ML-r2SCAN gives trigonal TaTiP2 [P-3m1, trigonal] a lowest plasma frequency of 3.46 eV.
ML-r2SCAN gives orthorhombic Mg5Ir3 [Cmmm, orthorhombic] a least unscreened plasma energy over polarisations of 3.52 eV.